# ML estimates for real and hypothetical materials (not first-principles results)

| formula | space group | method | result |
|---|---|---|---|
| Ti2Bi | P6_3/mmc, hexagonal | ML-r2SCAN meta-GGA | Drude plasma energy ħΩ_p 2.00 eV |
| Cr3CuGe10Te12 | P4mm | ML-r²SCAN+rVV10 | Drude plasma energy ħΩ_p 1.69 eV |
| ScMgAgGe2 | I-4m2, tetragonal | ML-r2SCAN meta-GGA | Drude plasma energy ħΩ_p 3.92 eV |
| TlGaNbBa6 | P-31c, trigonal | ML-r2SCAN meta-GGA | Drude plasma energy ħΩ_p 1.42 eV |
| K3Rb2Ir5O15 | Cmcm | an ML model of the bands' velocities (r²SCAN, with PBEsol's spin-orbit correction) | intraband plasma energy at the r2SCAN level 1.19 eV |
| MgRh5Al6 | Immm, orthorhombic | ML-r2SCAN meta-GGA | Drude plasma energy ħΩ_p 4.19 eV |
| LaSn | Pm-3m | ML-r2SCAN meta-GGA | Drude plasma energy ħΩ_p 4.57 eV |
| Ca2RuAu4Ga3 | P-1, triclinic | ML-r2SCAN meta-GGA | Drude plasma energy ħΩ_p 3.35 eV |
| La2IrSi | P21/m | ML-r2SCAN meta-GGA | Drude plasma energy ħΩ_p 2.85 eV |
| Ba4CuSi4 | Pbcn | ML-r2SCAN meta-GGA | Drude plasma energy ħΩ_p 1.45 eV |
| Mg3CoGa | C2/m, monoclinic | ML-r2SCAN meta-GGA | Drude plasma energy ħΩ_p 3.07 eV |
| Li2LaZn4Ag2Pd2 | P4_2/mnm, tetragonal | ML-r2SCAN meta-GGA | Drude plasma energy ħΩ_p 4.60 eV |
| Cr2NiPd6 | Fmmm, orthorhombic | ML-r2SCAN meta-GGA | Drude plasma energy ħΩ_p 3.52 eV |
| HfMn4B2 | Cmmm, orthorhombic | ML-r2SCAN meta-GGA | Drude plasma energy ħΩ_p 3.32 eV |
| Y3TaN4 | Pm-3m, cubic | ML-r2SCAN meta-GGA | Drude plasma energy ħΩ_p 5.41 eV |
| BaFe3CuSn5 | C2/m, monoclinic | ML-r2SCAN meta-GGA | Drude plasma energy ħΩ_p 2.61 eV |
| Ca5MoN5 | Cm, monoclinic | ML-r2SCAN meta-GGA | Drude plasma energy ħΩ_p 0.57 eV |
| Sr2AuGe2 | C2/m | ML-r2SCAN meta-GGA | Drude plasma energy ħΩ_p 2.65 eV |
| La4Y3 | Immm, orthorhombic | ML-r2SCAN meta-GGA | Drude plasma energy ħΩ_p 2.70 eV |
| MgPdZn2Ga | Cmcm, orthorhombic | ML-r2SCAN meta-GGA | Drude plasma energy ħΩ_p 6.12 eV |
| V3Fe4Ru2W4 | Pnma, orthorhombic | ML-r2SCAN meta-GGA | Drude plasma energy ħΩ_p 2.68 eV |
| Hf2Ta2Cd3Ag5Au18 | P4/mmm, tetragonal | ML-r2SCAN meta-GGA | Drude plasma energy ħΩ_p 4.36 eV |
| Sr3Au8Ga3 | C2/m, monoclinic | ML-r2SCAN meta-GGA | Drude plasma energy ħΩ_p 3.96 eV |
| MnZn12FeCu5Ni5 | Immm | ML-r2SCAN meta-GGA | Drude plasma energy ħΩ_p 4.16 eV |